Crystal & Space group & System & Theory & Ionization energy [eV] \\
\hline
GeCaMn2O6 & P63/mmc & (10-12) surface, from the bulk band edges & ML-HSE & 6.60 \\
TiNbO₃N & Amm2, No. 38 & (0 3 1) surface plane, from the bulk band edges & ML-r²SCAN & 6.79 \\